Approximate values from a learned model for materials that may not exist (not simulated directly).

Crystal; Space group; Case; Method; Remark; Result
Ir2Al5; P63/mmc; -; ML-r2SCAN meta-GGA; -; estimated band gap 0.00 eV
FeAlO₄; P2₁/c, #14; -; ML-r2SCAN meta-GGA; without LO-TO splitting; highest zone-center phonon 795 cm⁻¹
K4In3GaO8; R-3m; -; ML-r2SCAN meta-GGA; -; estimated band gap 2.86 eV
Hf₃ZrO₈; P1̄, #2; substitutional vanadium impurity at the Hf site; ML-r²SCAN with HSE06 band edges; further charges may be stable; transition level above valence band (0/-1) 2.77 eV
Hf(0001) on a MgO(110) substrate; -; -; ML-r²SCAN+rVV10 with HSE06 band edges; -; electron barrier 2.21 eV
SrRhGa₂(121); Pnma, #62; -; ML-r2SCAN meta-GGA; -; surface energy 0.98 J/m²
InHg2AlTe4; I-42m; -; ML-r2SCAN meta-GGA; -; electronic permittivity by r2SCAN 10.8
CaAu2O4; I41/amd; -; ML-r²SCAN+U; -; estimated band gap 1.76 eV